# Machine-learning estimates for possibly hypothetical materials (not simulated directly)

ML-HSE06 predicts that monoclinic Pt3RhSe8 (No. 12) has a predicted energy band gap of 0.00 eV.

ML-HSE06 predicts that monoclinic Br3ClMn2 (No. 12) has a predicted energy band gap of 4.32 eV.

ML-HSE06 gives Ca2Pd3Cu4 (Fmmm) a predicted energy band gap of 0.00 eV.

ML-HSE06 gives Si4SSe3 (Pmn21) a predicted energy band gap of 0.30 eV.

ML-HSE06 predicts that orthorhombic As4CaLa2NPo3Y4 (No. 63) has a predicted energy band gap of 0.00 eV.

ML-HSE06 predicts that Fr2ZnF4 (I4/mmm) has a predicted energy band gap of 6.31 eV.

ML-GW (G₀W₀@r²SCAN) predicts that monoclinic CdCeNa2O4 (No. 10) has a predicted energy band gap of 4.19 eV.

ML-HSE06 gives triclinic AsBa3O13P3Pb (No. 1) a predicted energy band gap of 5.47 eV.

ML-HSE06 gives triclinic C16H14ClNO4 (No. 2) a predicted energy band gap of 3.34 eV.

ML-HSE06 predicts that GaAlSe3 (Cc) has a predicted energy band gap of 2.44 eV.

ML-HSE06 predicts that C4H4ClNOS (P21/c) has a predicted energy band gap of 4.08 eV.

ML-G0W0 with spin-orbit coupling gives hexagonal O9SnSrTi3 (No. 188) a predicted energy band gap of 5.09 eV.

ML-HSE06 gives monoclinic In18N16S9W2 (No. 15) a predicted energy band gap of 1.36 eV.

ML-HSE06 predicts that orthorhombic CaGa2S2Se2 (No. 66) has a predicted energy band gap of 3.20 eV.

ML-HSEsol predicts that monoclinic AgGaPb2Te4 (No. 7) has a predicted energy band gap of 1.21 eV.

ML-GW (G₀W₀@HSE06) gives tetragonal AsF6NbO6Zr2 (No. 109) a predicted energy band gap of 6.71 eV.

ML-HSE06 gives monoclinic BaFS (No. 11) a predicted energy band gap of 3.28 eV.

ML-HSE06 predicts that K2UO2F4 (P1) has a predicted energy band gap of 4.85 eV.

ML-HSE06+D3 predicts that AgZnInGaTe4 (P-421m) has a predicted energy band gap of 0.00 eV.

ML-HSE06 gives NaAc3Tl2O6 (P63/mmc) a predicted energy band gap of 3.01 eV.

ML-DD-r²SCANH predicts that SrBeSi2C3 (P63/mmc) has a predicted energy band gap of 1.29 eV.

ML-HSE06 gives HfMnV3Fe3O16 (P-6m2) a predicted energy band gap of 2.95 eV.

ML-DD-r²SCANH with spin-orbit coupling predicts that tetragonal CaCe2O5 (No. 123) has a predicted energy band gap of 3.88 eV.

ML-HSE06 predicts that monoclinic CaS6Y5 (No. 10) has a predicted energy band gap of 0.00 eV.